Predictions of a model fitted to DFT (not calculations)

formula & space group & theory & mean electron mass [electron masses] \\
\hline
ZnTeSe3 & P-1 & ML-r²SCAN+rVV10 & 0.42 \\